Estimates for ideal, clean interfaces

La(111) on Mg-terminated MgB2(0001) (aluminium diboride type) by ML-r2SCAN+rVV10 (remark: this method has passed no lab check, and failed one on pairs that react) => interface separation energy 1.8 J/m²
P4/mmm Ba2Nb5O9(001)/R-3m PdCoO2(0001) by ML-r2SCAN+rVV10 => work of separation per unit area 3.6 J/m²